| compound | symmetry | method | bare plasma frequency ω$_{pl}$ [eV] |
|---|---|---|---|
| CoNbFe14 | Cmmm | ML-DFT-r2SCAN | 4.2 |